wurtzite-stannite Cu2HgSiSe4; ML-r2SCANh; low-frequency dielectric constant: 13.2
CuMg2V2O8 (space group P21/c); ML-r2SCAN, with HSE06's ε∞; low-frequency dielectric constant: 9.0
orthorhombic YAsSe4 (space group Pnma, orthorhombic); ML-DFT-HSE06; low-frequency dielectric constant: 9.8
monoclinic NaSrGaO3 (space group Cc, monoclinic); ML-r2SCAN and HSE06; low-frequency dielectric constant: 9.5
monoclinic Na4Ga2S5 (space group P2_1/c, monoclinic); ML-r2SCAN and r2SCAN+rVV10; low-frequency dielectric constant: 9.6
triclinic Sc3Ga5O12 (space group P1, triclinic); ML-HSE06+D3; low-frequency dielectric constant: 13.9
NbO(AsO4) (space group P4/nmm); ML-DFT-HSE06; low-frequency dielectric constant: 12.9
trigonal As2Te3 (space group P-3m1, trigonal); ML-r2SCAN and r2SCAN+rVV10; low-frequency dielectric constant: 204
CsSr2AsO (space group P21/m); ML-DFT-r2SCAN; low-frequency dielectric constant: 13.7
monoclinic Ga2Ti3O7 (space group P2_1/m, monoclinic); ML-r2SCAN+U+rVV10 and HSE06; low-frequency dielectric constant: 38.2
orthorhombic PdOF2 (space group Immm, orthorhombic); ML-r2SCAN+rVV10 and HSE06; low-frequency dielectric constant: 10.3
tetragonal Cd2SiGeP4 (space group I-4, tetragonal); ML-HSEsol; low-frequency dielectric constant: 11.7
Sr6Mg16Sn16SbAs8P31 (space group P2/c); ML-DFT-r2SCAN; low-frequency dielectric constant: 15.4
trigonal PdCrPaO6 (space group P-31c, trigonal); ML-DFT-r2SCAN; low-frequency dielectric constant: 20.9
tetragonal ZnCdSi3SeS2 (space group I-42d, tetragonal); ML-r2SCAN and r2SCAN+rVV10; low-frequency dielectric constant: 10.4
TlFeF4 (space group P21/c); ML-r2SCAN+U and HSE06; low-frequency dielectric constant: 14.9